Estimated by a model fitted to DFT

monoclinic NdNbO4(010)/tetragonal ScPO4(110) interface by estimated r2SCAN+rVV10 => work of separation 1.1 J/m²
orthorhombic ZnGeN2(010)/spinel MgSc2S4(100) interface by estimated r2SCAN+rVV10 => work of separation 1.4 J/m²
half-Heusler ZrCoBi(110)/pyrite-type RuTe2(100) interface by estimated r2SCAN+rVV10 => work of separation 1.8 J/m²
fcc Rh(100)/bcc Li(100) interface by estimated r2SCAN+rVV10 => work of separation 3.3 J/m²
trigonal NiTe2(0001)/cubic TiIr3(100) interface by estimated r2SCAN+rVV10 => work of separation 2.7 J/m²
hexagonal AuSn(0001)/orthorhombic KCuO2(010) interface by estimated r2SCAN+rVV10 (remark: this method failed a lab check: work of separation) => work of separation 0.3 J/m²
bcc Na(100)/defect chalcopyrite ZnAl2Te4(100) interface by estimated r2SCAN+rVV10 (remark: this method failed a lab check: work of separation) => work of separation 0.9 J/m²
hexagonal TiB2(10-12)/tetragonal CdSnAs2(100) interface by estimated r2SCAN+rVV10 (remark: this method failed a lab check: work of separation) => work of separation 2.1 J/m²
pyrite-type PdSb2(110)/orthorhombic RuSb2(010) interface by estimated r2SCAN+rVV10 (remark: this method failed a lab check: work of separation) => work of separation 1.6 J/m²
cubic HfRu(110)/rhombohedral RbTmS2(10-14) interface by estimated r2SCAN+rVV10 (remark: this method failed a lab check: work of separation) => work of separation 1.5 J/m²
orthorhombic Ir3Si4(100)/hexagonal Dy(0001) interface by estimated r2SCAN+rVV10 => work of separation 3.7 J/m²
tetragonal MoO2(001)/cubic MgTe2(100) interface by estimated r2SCAN+rVV10 (remark: this method failed a lab check: work of separation) => work of separation 0.8 J/m²